ML estimates for known or invented materials

Formula, Functional, Remark, Conduction band lineup (second layer measured from the first layer) [eV]
"β-Al0.25In0.25Ga1.5O3–β-Al0.5Ga1.5O3 heterointerface, strained to β-Al0.5In0.25Ga1.25O3 (−201)", an ML model of a dielectric-dependent hybrid + spin-orbit coupling, this method failed a lab check, 0.19
β-Al1.5In0.5O3/β-In0.25Ga1.75O3 on β-Ga2O3(010), an ML model of a dielectric-dependent hybrid + spin-orbit coupling, this method failed a lab check, -1.05
"β-Al0.75Ga1.25O3–β-Al0.5In0.25Ga1.25O3 heterointerface, strained to β-Al0.5Ga1.5O3 (001)", an ML model of a dielectric-dependent hybrid + spin-orbit coupling, this method failed a lab check, -0.49
"β-Al0.75Ga1.25O3–β-Al0.75In0.5Ga0.75O3 heterointerface, strained to β-Al0.5Ga1.5O3 (010)", an ML model of a dielectric-dependent hybrid + spin-orbit coupling, this method failed a lab check, -0.91
"β-Al1.5Ga0.5O3–β-AlGaO3 heterointerface, strained to β-Ga2O3 (−201)", an ML model of a dielectric-dependent hybrid + spin-orbit coupling, this method failed a lab check, -0.38
LaScO3/SrHf0.75Sn0.25O3 on PbZr0.5Hf0.5O3(001), an ML model of a dielectric-dependent hybrid + spin-orbit coupling, this method failed a lab check, -0.05
SrZrO3/Ba0.5Sr0.5ZrO3 on PrScO3(001), an ML model of a dielectric-dependent hybrid + spin-orbit coupling, this method failed a lab check, -0.35
"AgNbO3–PbTiO3 heterointerface, strained to BaTiO3 (001)", an ML model of a dielectric-dependent hybrid + spin-orbit coupling, this method failed a lab check, 0.45
"KTaO3–SrZr0.25Ti0.75O3 heterointerface, strained to K0.5Ag0.5Ta0.25Sb0.75O3 (001)", an ML model of a dielectric-dependent hybrid + spin-orbit coupling, this method failed a lab check, 0.10
"SrZr0.25Sn0.75O3–La0.5Y0.5ScO3 heterointerface, strained to PrScO3 (001)", an ML model of a dielectric-dependent hybrid + spin-orbit coupling, this method failed a lab check, 1.51
SrSnO3/Ba0.5Sr0.5HfO3 on KTa0.75Nb0.25O3(001), an ML model of a dielectric-dependent hybrid + spin-orbit coupling, this method failed a lab check, 1.78
"PbHfO3–KTaO3 heterointerface, strained to SrZr0.25Sn0.75O3 (001)", an ML model of a dielectric-dependent hybrid + spin-orbit coupling, this method failed a lab check, -0.52
"β-AlGaO3–β-AlIn0.25Ga0.75O3 heterointerface, strained to β-AlIn0.25Ga0.75O3 (001)", an ML model of a dielectric-dependent hybrid + spin-orbit coupling, this method failed a lab check, -0.39
"Sr0.5Pb0.5Sn0.75Ti0.25O3–KTa0.25Sb0.75O3 heterointerface, strained to KNbO3 (001)", an ML model of a dielectric-dependent hybrid + spin-orbit coupling, this method failed a lab check, -2.20
"β-Al0.25In0.5Ga1.25O3–β-Al0.75Ga1.25O3 heterointerface, strained to β-Ga2O3 (001)", an ML model of a dielectric-dependent hybrid + spin-orbit coupling, this method failed a lab check, 0.82
"Sr0.5Pb0.5ZrO3–KTaO3 heterointerface, strained to NdScO3 (001)", an ML model of a dielectric-dependent hybrid + spin-orbit coupling, this method failed a lab check, -1.44
"La0.5Bi0.5ScO3–PbTiO3 heterointerface, strained to NdScO3 (001)", an ML model of a dielectric-dependent hybrid + spin-orbit coupling, this method failed a lab check, -1.19
"NaSbO3–Sr0.5Pb0.5HfO3 heterointerface, strained to SrSnO3 (001)", an ML model of a dielectric-dependent hybrid + spin-orbit coupling, this method failed a lab check, 2.73
"β-Al0.75In0.5Ga0.75O3–β-AlIn0.25Ga0.75O3 heterointerface, strained to β-Al0.5Ga1.5O3 (−201)", an ML model of a dielectric-dependent hybrid + spin-orbit coupling, this method failed a lab check, 0.47
"CaZr0.75Ti0.25O3–CaHfO3 heterointerface, strained to K0.5Ag0.5NbO3 (001)", an ML model of a dielectric-dependent hybrid + spin-orbit coupling, this method failed a lab check, 1.62
"K0.5Ag0.5TaO3–Ba0.5Pb0.5ZrO3 heterointerface, strained to TmScO3 (001)", an ML model of a dielectric-dependent hybrid + spin-orbit coupling, this method failed a lab check, 0.93
"LaAl0.5Sc0.5O3–SrZr0.5Sn0.5O3 heterointerface, strained to SrSnO3 (001)", an ML model of a dielectric-dependent hybrid + spin-orbit coupling, this method failed a lab check, -0.02
"Ba0.5Pb0.5TiO3–KTaO3 heterointerface, strained to SrTiO3 (001)", an ML model of a dielectric-dependent hybrid + spin-orbit coupling, this method failed a lab check, 0.15
"NaNb0.75Sb0.25O3–KTa0.5Nb0.5O3 heterointerface, strained to LSAT (001)", an ML model of a dielectric-dependent hybrid + spin-orbit coupling, this method failed a lab check, -0.26